Surrogate-model predictions

TaB2 (10-12) (P6/mmm)/TaO2 (110) (P4_2/mnm) / estimated r2SCAN+rVV10 / work of separation: 2.1 J/m²
LaRhO3 (100) (Pnma)/ZnSe (110) (F-43m) / estimated r2SCAN+rVV10 / work of separation: 1.5 J/m²
Lu (10-11) (P6_3/mmc)/HgIn (10-14) (R-3m) / estimated r2SCAN+rVV10 / work of separation: 2.6 J/m²
Mg3Nb6O11 (01-12) (P-3m1)/CuScS2 (11-20) (P3m1) / estimated r2SCAN+rVV10 / work of separation: 1.6 J/m²
Cu (111) coating on C40-type VSi2 (11−21) / estimated r2SCAN+rVV10 (remark: this method has passed no lab check, and failed one on pairs that react) / work of separation: 3.2 J/m²
FeAl3Si2 (001) (Pbcn)/Ga2O3 (100) (C2/m) / estimated r2SCAN+rVV10 (remark: this method failed a lab check: work of separation) / work of separation: 1.5 J/m²
HgIn (01-12) (R-3m)/PtAl (100) (P2_13) / estimated r2SCAN+rVV10 / work of separation: 1.8 J/m²
BaNb7O9 (001) (P4/mmm)/MgAu (100) (Pm-3m) / estimated r2SCAN+rVV10 / work of separation: 1.3 J/m²
P-31m SrSb2O6(10-12) on Cmc21 Ca3Ti2O7(100) / estimated r2SCAN+rVV10 / work of separation: 1.3 J/m²
ZrH2 (101) (I4/mmm)/AuSn4 (010) (Ccce) / estimated r2SCAN+rVV10 / work of separation: 1.4 J/m²
Co2Al9 (101) (P2_1/c)/AlSb (110) (F-43m) / estimated r2SCAN+rVV10 (remark: this method failed a lab check: work of separation) / work of separation: 1.6 J/m²
Ag (111) (Fm-3m)/PtGe (011) (Pnma) / estimated r2SCAN+rVV10 / work of separation: 1.7 J/m²
KCl (110) (Fm-3m)/HfSiO4 (100) (I4_1/amd) / estimated r2SCAN+rVV10 / work of separation: 0.8 J/m²
IrO2 (110) (P4_2/mnm)/YMg (110) (Pm-3m) / estimated r2SCAN+rVV10 / work of separation: 5.3 J/m²
Ni3B (010) (Pnma)/B6O (10-11) (R-3m) / estimated r2SCAN+rVV10 (remark: this method failed a lab check: work of separation) / work of separation: 4.1 J/m²
Rh (001) coating on molybdenum disilicide-type MoSi2 (101) / estimated r2SCAN+rVV10 (remark: this method has passed no lab check, and failed one on pairs that react) / work of separation: 5.1 J/m²